Surrogate-model predictions

ML-predicted HSE06 gives the first-neighbour pair formed by one As atom in place of a host O atom and a single Zr atom replacing Ga in β-Ga2O3 (space group C2/m) a pair binding energy for a Fermi level at the host's own trapped hole's level of -1.65 eV.
estimated HSE06 gives a Cd_Hf substitution next to W substituting for Hf in ferroelectric orthorhombic HfO2 a complex binding energy for total charge -2 of 0.13 eV.
surrogate HSE06 predicts that B substituting for Zn next to substitutional I on the O sublattice in wurtzite ZnO (space group P63mc) has a binding energy of the neutral pair of 0.16 eV.
ML-estimated HSE06 predicts that a single C atom replacing La next to an extra Cr atom between lattice sites in hexagonal La2O3 has a fixed-charge binding energy for C_La(+1) + Cr_i(+2) → C_La–Cr_i(+3) of 1.46 eV.
surrogate HSE06 predicts that the nearest-neighbour pair of a single In atom replacing Al and Sr substituting for Al in α-Al2O3 has a binding energy with the Fermi level at the valence band's top of -0.06 eV.
estimated HSE06 gives As on Hf's site next to Zn on Hf's site in HfZrO4 (space group Pc) (an ordered alloy) an energy released by the reaction As_Hf(+1) + Zn_Hf(+1) → As_Hf–Zn_Hf(+2) of 0.52 eV.
ML-HSE06 predicts that the Sn_Ga substitutional defect with one Y atom in place of a host Ga atom as its nearest neighbour in wurtzite GaN has a stabilization energy of the pair in Sn_Ga(+1) + Y_Ga(0) → Sn_Ga–Y_Ga(+1) of -0.03 eV.
ML-HSE06 predicts that the In_Zr substitutional defect adjacent to one Ga atom in place of a host O atom in monoclinic ZrO2 has a fixed-charge binding energy for Ga_O(-1) + In_Zr(-1) → Ga_O–In_Zr(-2) of 0.31 eV.
surrogate HSE06 gives the V_Si defect as a nearest neighbour of Au at a site normally held by Si in 4H-SiC a binding energy of the pair in charge state -2 of 0.51 eV.